1. Rh14CuSi (space group Pmmm, No. 47), (011) surface plane: ML-r2SCAN NH3 adsorption energy (r2SCAN) -1.16 eV
2. MgAg2SiSe4 (space group I-42m, No. 121), (001) surface plane: ML-RPBE RPBE adsorption energy of H 1.47 eV
3. MgPdSe2 (space group P42/mmc), (210) surface: an ML model of the study of adsorption in HSE06+D4 (starting from r²SCAN's structures) E_ads of CO (HSE06+D4) -1.23 eV
4. Au7Dy4As6 (space group Im-3m, No. 229), (211) surface plane: ML-r2SCAN E_ads(H) from r2SCAN -0.31 eV
5. Ti4LiN5 (space group I4/m, No. 87), (120) surface plane: ML-RPBE RPBE adsorption energy of H 0.10 eV
6. FeNiP (space group Pnma), (210) surface: ML-r2SCAN E_ads(O) from r2SCAN -0.02 eV
7. PdMnSeO6 (space group P-31c, No. 163), (0001) surface plane: an ML model of the study of adsorption in HSE06 (starting from r²SCAN's structures) ΔE_H* (HSE06) -0.96 eV
8. Au4V (space group Fmmm, No. 69), (001) surface plane: ML-RPBE RPBE adsorption energy of C 4.01 eV
9. Pt2HfCa (space group P4/mmm, No. 123), (105) surface plane: ML-RPBE RPBE adsorption energy of N -0.61 eV
10. NbV2Si6 (space group Fddd, No. 70), (001) surface plane: ML-RPBE RPBE adsorption energy of N -1.11 eV
11. Sc2Te (space group Pnma, No. 62), (100) surface plane: ML-RPBE RPBE adsorption energy of N -3.03 eV
12. AlNi6Co (space group P4/mmm, No. 123), (110) surface plane: ML-r2SCAN OH adsorption energy (r2SCAN) -0.80 eV
13. Ni2Cu5 (space group I4/mmm), (001) surface: ML-r2SCAN E_ads(H) from r2SCAN -0.23 eV
14. Sc10Cr5Cd3In2Pt15 (space group Pmmm), (001) surface: ML-RPBE RPBE adsorption energy of H -0.04 eV
15. Zr2CoMnSn2 (space group P3m1), (10-12) surface: ML-RPBE energy of adsorption of OH (GGA-RPBE) -1.70 eV
16. Pt2MnMg (space group P4/mmm, No. 123), (111) surface plane: an ML model of the study of adsorption in HSE06 (starting from r²SCAN's structures) ΔE_S* (HSE06) -1.44 eV